Estimates, from a fitted model

For each compound: ML-estimated atomic volume [Å³]; ML-estimated shear modulus [GPa]
Ag2 Hg3 S4 23 13
BaTe4.96Se0.04 36 12
RbPt4In6 22 34
P1 Si2 W5 14.1 120
Au1 Ba1 Nd1 Se3 27 24
Na0.15Ag1.85H8C5N4O4 10.7 7.5
CoTi3SeO3 12.6 69
F3 O7 Pb1 Ta3 13.4 67
Cl4 In1 K1 30 5.8
Al2 Cu2 S1 Se3 21 31
Ba7 F8 In2 S6 (C2/m) 22 27
MnFeH4C4N2O4 12.3 15
Cs3 H20 O18 Si16 15.2 11
DyC3O5Br9H2 24 5.5
CaSF 17.5 32
CsPr2RuO6 15.6 39